Predictions of a model fitted to DFT (not calculations):

face-centered cubic platinum, dilute P dopant / ML-DFT-r2SCAN / heat of solution from its element: 0.37 eV
Ti8CrGe2 (space group Immm), Cr migration by the interstitial mechanism, path: the easiest / ML-r2SCAN on a learned potential's paths / migration barrier: 0.61 eV
C₆H₆Br₃N (space group P222₁, No. 17) / ML-r2SCAN+rVV10 / estimated band gap: 3.48 eV
interface between tantalum(110) and Mg-terminated cubic perovskite-structured potassium magnesium fluoride (001) / ML-r2SCAN+rVV10 (remark: this method failed a lab check) / work of separation: 0.62 J/m²
Li2LaAlSe4 (space group I-42m), Mg on Li's site / ML-r2SCAN+rVV10 with HSE06 band edges (remark: further charges may be stable) / transition level above valence band (0/-1): 2.65 eV
CdZnO (12.5% Cd)/MgZnO (25% Mg) heterostructure, pseudomorphic on ZnO(101̄0) / ML-HSE06+SOC (remark: this method failed a lab check) / electron barrier from the first layer into the second: 0.61 eV
a-La₀.₇₉Pb₀.₂₁O₁.₃₉₅ / ML-DFT-r2SCAN (remark: a learned potential made the glass) / static dielectric constant: 24.6
CaGeP₂ (space group I4̄2d, No. 122), point defect P_{Ca} / ML-r2SCAN with HSE06 band edges (remark: further charges may be stable) / transition level above valence band (0/-1): 0.72 eV
AgCu₂PSe₄ (space group I4̄2m, No. 121), point defect Agᵢ, in the growth that favours it most / ML-r2SCAN with HSE06 band edges (remark: further charges may be stable) / formation energy with Fermi level in mid gap: 1.33 eV
FGe₁₃H₁₄IN₂ (space group P1̄, No. 2) / ML-r2SCAN+rVV10 / mean electron effective mass: 0.92 electron masses
CrNa₂O₆Re (space group P2₁/c, No. 14) / ML-r2SCAN+U and HSE06 / static dielectric constant: 22.4
CaPtSiO5 (space group P-1) / ML-DFT-r2SCAN / estimated band gap: 1.16 eV